# Estimates from a network trained on simulations

Sn2IF3 in C2221, No. 20
functional: ML-r²SCAN
electronic dielectric constant: 4.41

Ba6Sr9W5O30 in P1, No. 1
functional: ML-HSE
electronic dielectric constant: 3.75

MgAcO3 in P-1, No. 2
functional: ML-HSE06, on the structure from r2SCAN+U
electronic contribution to the relative permittivity at the HSE06 level: 3.72

LaSnF7 in P21
functional: ML-r²SCAN
electronic dielectric constant: 2.14

MnCrTiO6 in P42nm
functional: ML-HSE
electronic dielectric constant: 7.84

VBO4 in I-4
functional: ML-r²SCAN
electronic part of the relative permittivity at the r²SCAN level: 3.36

BaTaTi2Fe5O15 in Pmmn, No. 59
functional: ML-HSE
electronic dielectric constant: 4.97

RhGeF6 in P-1, No. 2
functional: ML-HSE
electronic dielectric constant: 2.59

CaPdF6 in Pnma
functional: ML-r²SCAN
electronic dielectric constant: 2.65

Ga3VO6 in Cm
functional: ML-r2SCAN+U and PBEsol+U
electronic dielectric constant: 4.54

Mg5Np2GePt2O17 in P-3, No. 147
functional: ML-HSE
electronic dielectric constant: 4.84

Cs2ZnTe2 in Cmc21, No. 36
functional: ML-r²SCAN
electronic part of the relative permittivity at the r²SCAN level: 4.78